{"formula": "H2BeGeO4", "sg": "I-4, #82", "xc": "ML-r2SCAN shifted to the HSE06 gap", "optical absorption edge at 10 μm⁻¹ (direct transitions only) [eV]": 7.54}
{"formula": "LiTl3Mo2O8", "sg": "P6_3mc, #186", "xc": "ML-r2SCAN shifted to the HSE06 gap", "optical absorption edge at 10 μm⁻¹ (direct transitions only) [eV]": 4.75}
{"formula": "C6H12GaV4OS2", "sg": "Cc, #9", "xc": "ML-r2SCAN+rVV10 shifted to the HSE06 gap", "optical absorption edge at 10 μm⁻¹ (direct transitions only) [eV]": 2.61}
{"formula": "Ce3Ge6N11", "sg": "P4bm, #100", "xc": "ML-r2SCAN shifted to the HSE06 gap", "optical absorption edge at 10 μm⁻¹ (direct transitions only) [eV]": 5.24}
{"formula": "LaZnB5O10 (lanthanum zinc pentaborate)", "sg": "P2_1/c, #14", "xc": "ML-r2SCAN shifted to the HSE06 gap", "optical absorption edge at 10 μm⁻¹ (direct transitions only) [eV]": 7.87}
{"formula": "I5H5MnF3N4", "sg": "P2_1/c, #14", "xc": "ML-r2SCAN+rVV10 shifted to the HSE06 gap", "optical absorption edge at 10 μm⁻¹ (direct transitions only) [eV]": 2.05}
{"formula": "MgGa2GeN4", "sg": "I-42m, #121", "xc": "ML-r2SCAN shifted to the HSE06 gap", "optical absorption edge at 10 μm⁻¹ (direct transitions only) [eV]": 4.46}
{"formula": "C11H20Br2O3", "sg": "P1, #1", "xc": "ML-r2SCAN+rVV10 shifted to the HSE06 gap", "optical absorption edge at 10 μm⁻¹ (direct transitions only) [eV]": 6.66}